Approximate values from a learned model for materials that may not exist (not simulated directly)

Calculations on HfN4Ti3 (101) (I4/mmm) with ML-BEEF-vdW, on RPBE's structures yield an adsorption energy of HCOO by BEEF-vdW of -2.95 eV. Calculations on TiZn6 (0001) (R-3m) with ML-r²SCAN yield an adsorption energy of H by r2SCAN of -0.13 eV. With ML-RPBE, we obtain for Pd2SnY (011) (Pmma) an adsorption energy of C by RPBE of 3.12 eV. Calculations on SbW (101) (Pnma) with ML-RPBE yield an adsorption energy of H by RPBE of -0.60 eV. Calculations on Hf2MnSb5Zr8 (103) (P4/mmm) with ML-RPBE yield an adsorption energy of CO by RPBE of -2.35 eV. With an ML model of the study of adsorption in HSE06 (starting from r2SCAN's structures), we obtain for HfO4Pt (100) (P2/m) an adsorption energy of CO by HSE06 of -1.10 eV. Calculations on the (110) surface of FeNiRh2 (P4/mmm) with an ML model of the study of adsorption in HSE06+D4 (starting from r2SCAN+rVV10's structures) yield an adsorption energy of H by HSE06+D4 of -0.73 eV. Calculations on BaBiPd2Sb (001) (P2_1/m) with ML-r²SCAN yield an adsorption energy of H2O by r2SCAN of -0.76 eV. Calculations on As4HfTi3 (201) (Cmmm) with ML-RPBE yield an adsorption energy of H by RPBE of 0.15 eV. With an ML model of the study of adsorption in HSE06 (starting from r2SCAN's structures), we obtain for C32V31Y (210) (Pm-3m) an adsorption energy of H by HSE06 of -0.56 eV. Calculations on Cu6RuTe8 (10-10) (P-3m1) with ML-RPBE yield an adsorption energy of H by RPBE of 0.07 eV. Calculations on Ag2Al5Ca (103) (Immm) with ML-RPBE yield an adsorption energy of H by RPBE of -0.14 eV. Calculations on Ir3WY2 (10-17) (R-3m) with an ML model of the study of adsorption in HSE06+D4 (starting from r2SCAN's structures) yield an adsorption energy of H by HSE06+D4 of -1.13 eV. With ML-RPBE, we obtain for the (010) surface of SrLaFeTiO6 (Pc) an adsorption energy of NH2 by RPBE of 0.27 eV. Calculations on AgAsO8V2 (10-1) (C2) with an ML model of the study of adsorption in HSE06+D4 (starting from r2SCAN's structures) yield an adsorption energy of NH3 by HSE06+D4 of -1.48 eV. Calculations on the (0001) surface of InHf2AsTe2 (P63/mmc) with an ML model of the study of adsorption in HSE06 (starting from r2SCAN+rVV10's structures) yield an adsorption energy of H by HSE06 of 0.66 eV.